All results below come from a machine-learned surrogate that estimates what the named method would give; none is a calculation or measurement. Some random noise has been added.

The predicted pair binding energy for neutral defects (positive = bound) for a defect pair of substitutional Ni and an interstitial Ag atom in diamond-cubic germanium (No. 227), using ML-estimated HSE06, is 1.7 eV.
The segregation energy per dopant atom for a single Li interstitial at the interface of Cu (fcc) on Si(111) (remark: an idealized interface), according to ML-estimated r2SCAN, is -0.6 eV.
The short answer is that the ML-estimated r2SCAN+rVV10 relaxed separation work (lower of the values for leaving the impurity on the film or on the substrate) for Ag(001) on Ta-terminated Ta2AlC(0001) with B at 12.3 atoms per nm² between them (remark: this method has passed no lab check, and failed one on pairs that react) is 2.58 J m-2.
For a Ca-on-Be substitution next to a vacant Be site in wurtzite beryllium oxide (No. 186), ML-estimated HSE06 gives the binding energy (positive if they attract) (between neutral defects) as 1.1 eV.
As for a pair made of substitutional vanadium and substitutional cobalt in diamond cubic silicon, the pairing energy (positive means attraction) for neutral defects with ML-estimated HSE06 comes out at 2.3 eV.
Using ML-estimated HSE06, we find that the binding energy E_b (neutral defects, positive if bound) for the silver–lithium complex (Ag_i–Li_i) in diamond-cubic germanium is 0.64 eV.
The ML-estimated HSE06 data give the binding energy (> 0 is attractive) for neutral defects for an As–Zn defect pair (As(O)–Zn(Hf)) in zircon-type hafnium silicate as 4.6 eV.
What does ML-estimated HSE06 give for the Eb (energy released on pairing) for neutral pair from neutral constituents of P on Si's site next to Sc on Si's site in zinc-blende SiGe (F-43m, an ordered alloy)? 1.54 eV.
